Estimates, from a fitted model

Columns: ML-estimated band gap energy [eV]; ML-estimated enthalpy of formation from the elements [eV atom⁻¹]
RbBaI3, 4.90 -1.93
orthorhombic Cr1 O6 P1 Rb1 (P2_12_12_1, #19), 2.07 -2.11
Er2W5S13, 1.14 -1.10
InSb0.02As0.98, 0.37 -0.29
Ag3 La2 Rb1 S5, 2.37 -1.41
B1 La1 Se3, 2.12 -1.28
Ge1 Li2 Mg1 O4, 6.01 -2.50
Zn0.64Mn0.36Te, 2.00 -0.56
H5PbC2SN6F, 3.30 -0.10
CsGa(SnO3)2, 3.65 -2.04
Cs0.8K1.2VCuS4, 1.78 -1.11
In1 P2 Rb3, 1.25 -0.50
Zr0.0021Ga0.9979N (P63mc), 3.42 -0.75
YbTmV2O8, 3.61 -3.17
F6 Ir1 Li2, 2.06 -2.36
Bi2Mo0.95Cr0.05O6, 2.43 -1.66
Li8SiS6, 4.06 -1.42
As1.1Sb0.9O3, 3.72 -1.41
N4 Sr3 W1, 2.44 -1.09
orthorhombic Ba1 Se2 Zn1 (Pmc2_1, #26), 2.63 -1.59
DyTaS4 (C2/c), 1.58 -1.60
trigonal Fe1 In1 O6 Te1 (P-31c, #163), 2.33 -1.55
HgSiN2, 2.58 -0.42
H6 Li6 O23 P5 Y3, 7.52 -2.62
Co1 Mo1 O6 V1, 1.84 -1.98
Ru0.94Mo0.06O2, 0.61 -1.14
Cd1 Rb1 S3 Y1, 3.24 -1.68
Bi9 Cu3 K2 Rb2 S17, 0.73 -0.57
Cd3 S4, 2.00 -0.60
Cd4 I3 In2, 1.93 -0.38
CsLaCdSe3, 2.74 -1.59
Mn0.99Zn0.01H1.5, 2.08 -0.07